Machine-learning estimates, not calculations

ML-predicted r2SCAN+rVV10 predicts that fcc Co (100) on top of Tl (0001) has a separation work of 2.12 J m⁻².
ML-predicted r2SCAN+rVV10 predicts that P-6m2 GaSe(0001) on P-6c2 BaTiSi3O9(0001) has a separation work of 0.3 J m⁻².
ML-predicted r2SCAN+rVV10 predicts that CaGa2As2 (10-14) on top of tetragonal BaTiO3 (100) has a separation work of 1.21 J m⁻².
ML-predicted r2SCAN+rVV10 gives YGe3 (010) on top of SrGa4 (112) a separation work of 1.62 J m⁻².